Compound & Theory & Remark & Work of separation (WoS) [J/m^2] \\
\hline
hexagonal LiPd(10$\bar{1}$0) deposited on orthorhombic FeSe$_2$(010) & ML-r2SCAN+rVV10 & this method failed a lab check & 1.95 \\
hexagonal TaB$_2$(0001) deposited on hexagonal CoSn(10$\bar{1}$0) & ML-r2SCAN+rVV10 & this method failed a lab check & 4.14 \\